According to ML-HSE, Ag1 Cu2 F6 Na1 in I4̄ has an estimated band gap of 3.40 eV. At the ML-HSE level, Ba3 F12 I1 Rh1 Zn1 in C2/c shows an estimated band gap of 1.95 eV. At the ML-HSE level, RaZrS3 in P63/mmc shows an estimated band gap of 0.73 eV. At the ML-HSE level, W2MoTe6 in Cm shows an estimated band gap of 1.29 eV. According to ML-HSE, Ag2 Cu2 Nb1 Zn15 in Pm has an estimated band gap of 0.00 eV. At the ML-G0W0 with spin-orbit coupling level, Ba1 Bi4 Mg1 O36 Pb1 Si12 Sn1 in P3 shows an estimated band gap of 3.88 eV. According to an ML model of an optimally tuned hybrid with spin-orbit coupling, Ba4 Ra2 S9 Sr3 in P31m has an estimated band gap of 3.86 eV. According to ML-HSE, Ge1 Sc2 Se4 Te3 Tl4 in Pmna has an estimated band gap of 0.90 eV. According to ML-GW (G₀W₀@r²SCAN), Cu1 K3 P2 S7 in P2₁/c has an estimated band gap of 3.85 eV. According to ML-HSE, RbMg2VWO8 in P212121 has an estimated band gap of 5.25 eV. According to ML-G0W0 with spin-orbit coupling, LiZnSb in F-43m has an estimated band gap of 1.11 eV. At the ML-HSE level, B5 Li1 O10 Sr2 in R32 shows an estimated band gap of 6.55 eV.